Predictions of a model fitted to DFT (not first-principles results).

ML-r²SCAN+rVV10 run on In₂O₃(110) (Ia-3) grown on LaBO₃(101) (Pnma) (remark: this method failed a lab check) finished: W_sep = 1.60 J m⁻²
ML-r²SCAN+rVV10 run on P63/mmc BN(0001) on Pmc21 AlInN2(010) [wurtzite (10-10)] (remark: this method failed a lab check) finished: W_sep = 0.51 J m⁻²
ML-r²SCAN+rVV10 run on NbAu₂(10-10) (P6/mmm) grown on CsPbBr₃(010) (Pnma) (remark: this method failed a lab check) finished: W_sep = 1.67 J m⁻²
ML-r²SCAN+rVV10 run on P63mc AlN(11-20) on R-3m RbSmO2(0001) (remark: this method failed a lab check) finished: W_sep = 0.24 J m⁻²
ML-r²SCAN+rVV10 run on Ir(111) (Fm-3m) grown on RbBr(100) (Fm-3m), fit 3 (remark: this method failed a lab check) finished: W_sep = 0.49 J m⁻²
ML-r²SCAN+rVV10 run on LaBi(100) (Fm-3m) grown on KO(010) (Cmce), fit 3 (remark: this method failed a lab check) finished: W_sep = 0.52 J m⁻²
ML-r²SCAN+rVV10 run on Cu(111) (Fm-3m) grown on BeO₂H₂(101) (P2₁2₁2₁) (remark: this method failed a lab check) finished: W_sep = 0.48 J m⁻²
ML-r²SCAN+rVV10 run on Nb(110) (Im-3m) grown on KMgH₃(100) (Pm-3m) (remark: this method failed a lab check) finished: W_sep = 1.06 J m⁻²
ML-r²SCAN+rVV10 run on Hf₃Te₂(001) (I4/mmm) grown on Bi₂Te₃(0001) (R-3m) (remark: this method failed a lab check) finished: W_sep = 0.31 J m⁻²
ML-r²SCAN+rVV10 run on In(001) (I4/mmm) grown on MoN(10-11) (P6₃mc), fit 4 (remark: this method failed a lab check) finished: W_sep = 1.96 J m⁻²
ML-r²SCAN+rVV10 run on NdN(100) (Fm-3m) grown on Ti₃InN(100) (Pm-3m) (remark: this method failed a lab check) finished: W_sep = 2.42 J m⁻²
ML-r²SCAN+rVV10 run on Al(111) (Fm-3m) grown on Ta₃N₅(110) (Cmcm) (remark: this method failed a lab check) finished: W_sep = 1.47 J m⁻²